Estimates for ideal, clean interfaces

Within surrogate r2SCAN+rVV10, Pm-3m NbRh₃ (100) on top of Pm-3m HfRu (100) is found to have an ideal work of separation (W_sep) of 5.5 J/m2.
Cmc21 HfGeTe4(010) on Pm-3m PbTiO3(110) was studied in surrogate r2SCAN+rVV10, where its ideal work of separation (W_sep) equals 0.3 J/m2.